# Machine-learning estimates for real and hypothetical materials (not first-principles results)

formula  space group  system  theory  result
NaCuZrS3  #63  T = 300 K  ML-r2SCAN meta-GGA  κ_lat without phonon-isotope scattering 2.1 W/(m K)
RbPt2S3  #166  T = 300 K  ML-r2SCAN meta-GGA  κ_lat without phonon-isotope scattering 2.9 W/(m K)
HgCd2O3  #12  temperature: 300  ML-r2SCAN meta-GGA  mean κ_lat at room temperature with no phonon–isotope scattering (r2SCAN phonon BTE) 6 W/(m K)
Sr4NaSb3S12  #229  T = 300 K  ML-r2SCAN meta-GGA  κ_lat without phonon-isotope scattering 0.9 W/(m K)
Na9Cd3Si3GeTe3Se12  #14  T = 300 K  ML-r2SCAN meta-GGA  κ_lat without phonon-isotope scattering 0.4 W/(m K)
LiScH2Sb2O8  #15  T = 300 K  ML-r2SCAN meta-GGA  κ_lat without phonon-isotope scattering 5 W/(m K)
BaSr2TiO5  #130  T = 300 K  ML-r2SCAN meta-GGA  κ_lat without phonon-isotope scattering 2.2 W/(m K)
HgGa4Sb4Te  #160  -  ML-r2SCAN+rVV10  mean κ_lat at room temperature with no phonon–isotope scattering (r2SCAN phonon BTE) 3 W/(m K)
KTaO2  #194  temperature: 300  ML-r2SCAN meta-GGA  mean κ_lat at room temperature with no phonon–isotope scattering (r2SCAN phonon BTE) 38 W/(m K)
MgMoS4  #12  T = 300 K  ML-r2SCAN meta-GGA  κ_lat without phonon-isotope scattering 6 W/(m K)
Zn3Ga2Cr12Se24  #119  T = 300 K  ML-r2SCAN meta-GGA  κ_lat without phonon-isotope scattering 9 W/(m K)
NH4GdP4O12  #15  T = 300 K  ML-r2SCAN meta-GGA  κ_lat without phonon-isotope scattering 2.1 W/(m K)
K2CaP2O6  #12  T = 300 K  ML-r2SCAN meta-GGA  κ_lat without phonon-isotope scattering 2.1 W/(m K)
Ba2Eu2ZnPtO8  Pnma  at 300 K  ML-r2SCAN meta-GGA  κ_lat without phonon-isotope scattering 2.5 W/(m K)
Sr2MgP2  Cmc21  at 300 K  ML-r2SCAN+rVV10  κ_lat without phonon-isotope scattering 3 W/(m K)
BaSr2Fe2Se6  P31c  at 300 K  ML-r2SCAN+U  κ_lat without phonon-isotope scattering 0.7 W/(m K)